Surrogate-model predictions

Task: estimate the ML-estimated hybrid DFT (HSE06) result for diffusion of interstitial Mo in InP (F-43m) (zinc-blende, neutral).
Answer: migration barrier 1.22 eV

Task: estimate the surrogate hybrid DFT (HSE06) result for a pair made of a substitutional Mg impurity at the Ti site and a substitutional Mn impurity at the Ti site in rutile TiO2.
Answer: binding energy (energy released on pairing) for (Mg(Ti)-Mn(Ti))[3-] formed from Mg(Ti)[2-] + Mn(Ti)[-] -0.11 eV

Q: What does ML-estimated hybrid DFT (HSE06) give for Ni on Zn's site next to interstitial Cu in zinc-blende ZnSe (F-43m) (remark: shallow levels aren't counted)?
A: The E_CBM - E(0/-) is 0.52 eV.

Task: estimate the ML-estimated hybrid DFT (HSE06) result for a pair made of a substitutional Ba impurity at the Zr site and a substitutional Nb impurity at the Zr site in monoclinic ZrO2 (P2_1/c).
Answer: binding energy (energy released on pairing) for (Ba(Zr)-Nb(Zr))[2+] formed from Ba(Zr)[+] + Nb(Zr)[+] 0.16 eV

Task: estimate the ML-predicted hybrid DFT (HSE06) result for a pair made of a substitutional Nb impurity at the Al site and interstitial Mn in θ-Al2O3 (C2/m) (remark: shallow levels aren't counted).
Answer: E(+/0) - E_VBM 4.48 eV

Q: What does estimated hybrid DFT (HSE06) give for a pair made of a substitutional Al impurity at the Hf site and a substitutional Re impurity at the Hf site in monoclinic HfO2 (P2_1/c)?
A: The binding energy (energy released on pairing) for (Al(Hf)-Re(Hf))[+] formed from Al(Hf)[-] + Re(Hf)[2+] is 0.71 eV.

Q: What does surrogate hybrid DFT (HSE06) give for a pair made of a substitutional Ti impurity at the Ga site and interstitial Cl in β-Ga2O3?
A: The binding energy (energy released on pairing) for E_F at the CBM is 0.37 eV.

Task: estimate the surrogate DFT (r2SCAN) result for diffusion of interstitial Co in Cu2O (Pn-3m) (cuprite, +2 charge state).
Answer: migration barrier 0.61 eV

Task: estimate the estimated hybrid DFT (HSE06) result for Sc on Cd's site next to interstitial Co in zinc-blende CdTe (F-43m).
Answer: binding energy (energy released on pairing) for (Sc(Cd)-Co(i))[2+] formed from Sc(Cd)[+] + Co(i)[+] -0.25 eV

Q: What does ML-estimated hybrid DFT (HSE06) give for a pair made of a substitutional As atom and a substitutional vanadium atom in C (Fd-3m) (remark: shallow levels aren't counted)?
A: The E(0/-) - E_VBM is 4.87 eV.

Q: What does surrogate hybrid DFT (HSE06) give for C on Y's site next to Ta on Y's site in cubic Y2O3 (Ia-3)?
A: The binding energy (energy released on pairing) for (C(Y)-Ta(Y))[-] formed from C(Y)[-] + Ta(Y)[0] is 2.42 eV.

Q: What does ML-estimated hybrid DFT (HSE06) give for a pair made of a substitutional Ge impurity at the Ga site and a substitutional Se impurity at the As site in zinc-blende GaAs?
A: The binding energy (energy released on pairing) for E_F at midgap is -0.54 eV.

Q: What does ML-hybrid DFT (HSE06) give for a pair made of a substitutional Ti impurity at the Si site and a substitutional Y impurity at the Si site in beta-Si3N4?
A: The binding energy (energy released on pairing) for E_F at the VBM is 0.43 eV.

Task: estimate the estimated hybrid DFT (HSE06) result for a pair made of a substitutional Au impurity at the Si site and interstitial O in 4H-SiC (P6_3mc).
Answer: binding energy (energy released on pairing) for (Au(Si)-O(i))[3-] formed from Au(Si)[3-] + O(i)[0] 0.49 eV

Task: estimate the ML-predicted hybrid DFT (HSE06) result for a pair made of a substitutional Ca atom and interstitial Cr in diamond cubic Si (Fd-3m).
Answer: binding energy (energy released on pairing) for neutral defects 1.85 eV

Q: What does estimated hybrid DFT (HSE06) give for a pair made of interstitial Co and a native Zn interstitial in B4 ZnO?
A: The binding energy (energy released on pairing) for neutral defects is -0.32 eV.